Surrogate-model predictions

crystal, functional, remark, work of separation [J/m²]
hexagonal Tm (0001) on top of cubic GeTe (100), ML-r²SCAN+rVV10, this method failed a lab check: work of separation, 2.51
C2/m TaAs2(20-1) on Pm-3m TiIr3(100), ML-r²SCAN+rVV10, -, 3.7